Q: What does ML-DFT (r2SCAN) give for a (21-30)-oriented InPtCd surface in P6_3/mmc?
A: The workfunction is 4.3 eV.

Task: estimate the ML-r2SCAN+rVV10 result for CaLaAgS3 in P2_1/m.
Answer: incompressibility 58 GPa

Q: What does ML-DFT (r2SCAN) give for Ni2Pd8Al in C2/m?
A: The bare plasma frequency ω_pl is 4.0 eV.

Task: estimate the ML-hybrid DFT (HSE06) result for a (0001)-oriented Ba3As2S8 surface in R-3m (from the bulk band edges).
Answer: VBM depth below vacuum 4.6 eV